Read every value below as a machine-learned estimate of what the stated method would give, not as a calculation or measurement. Some random noise has been added.

Estimated interface segregation energy for one W atom in an interstitial position at the buried interface of PdH-covered Si(111) (remark: an idealized interface) (ML-r2SCAN): -2.0 eV.
Method: ML-r2SCAN; property: best-site segregation energy; structure: an interstitial Ni atom at the junction of Er3Si5 (AlB2 type with ordered vacancies) and Si(110) (remark: an idealized interface); value: -2.3 eV.
For In substituting for Si where Er meets Si(001) (remark: an idealized interface), the solute segregation energy (energy with the dopant at its preferred interface site less that with it in the semiconductor) at the ML-r2SCAN level of theory is -1.3 eV.
Within the ML-r2SCAN approximation, the segregation energy per atom (most stable interface position minus a position inside the semiconductor) for an extra Ti atom between lattice sites at the amorphous Mg0.8Al0.2O1.1/Si(001) interface (remark: an idealized interface; a learned potential made the glass) takes the value -0.7 eV.
For a system consisting of the Sc (hcp)/Ge(110) heterointerface hosting substitutional S (remark: an idealized interface), the ML-r2SCAN energy of segregation (dopant at the optimal interface site minus dopant in the semiconductor) is -3.4 eV.
Method: ML-r2SCAN; property: segregation energy per dopant atom; structure: a single Bi atom replacing Si placed at the amorphous Hf0.9Si0.1O1.45N0.36-on-SiGe(001) interface (remark: an idealized interface; a learned potential made the glass); value: about -0.6 eV.
Evaluating the segregation energy (best interface site versus semiconductor bulk, negative values favour pile-up) for Cl at an interstitial site where VGe2 meets SiGe(110) (remark: an idealized interface) with ML-r2SCAN gives -2.3 eV.
Going by ML-r2SCAN, the interfacial segregation energy (energy at the preferred interface site, taking the semiconductor interior as zero) for one Au atom in an interstitial position at the interface of HfGe on Si(111) (remark: an idealized interface) should be -2.5 eV.
Going by ML-r2SCAN, the interface segregation energy (lowest-energy interface site minus semiconductor bulk site) for Zn at an interstitial site at the buried interface of Ni5Ga3-covered Si(001) (remark: an idealized interface) should be about -1.8 eV.
Question: For Al on the Si sublattice at the interface of Si(001) with an overlayer of amorphous ErLaO3 (remark: an idealized interface; a learned potential made the glass), what is the segregation energy per atom (most stable interface position minus a position inside the semiconductor) in ML-r2SCAN? Answer: -0.6 eV.
For the SrSi (relaxed from COD 1538529)/Si(110) interface with In substituting for Si (remark: an idealized interface), the segregation energy (final minus initial energy as the dopant leaves the semiconductor interior for the best interface site) at the ML-r2SCAN level of theory is about -1.8 eV.
Turning to the amorphous Al2Ti2O7/Si(001) interface with a substitutional B atom (remark: an idealized interface; a learned potential made the glass), the ML-r2SCAN segregation energy (best interface site versus semiconductor bulk, negative values favour pile-up) amounts to -0.3 eV.
Q: What is the ML-r2SCAN segregation energy (dopant energy at the best interface site minus that inside the semiconductor) for a single Pt interstitial at the interface of Si(110) with an overlayer of Er3Si5 (remark: an idealized interface)? A: -3.7 eV.
If you need the segregation energy per dopant atom for In on a host lattice site in the interfacial region of Sn/Si(111) (remark: an idealized interface), ML-r2SCAN gives about -1.27 eV.
As for the Ag interstitial at the interface between Ca and Si(111) (remark: an idealized interface), the bulk-to-interface transfer energy (dopant energy at the best interface site minus that in the semiconductor) with ML-r2SCAN comes out at -3.1 eV.
